ML-r2SCAN+rVV10 predicts that Mg4P2Te in P42/nmc has a bulk modulus B0 of 51.1 GPa. ML-r²SCAN predicts that K3GeBS5 in P-1 (remark: without LO-TO splitting) has a top zone-centre optical mode of 768 cm-1.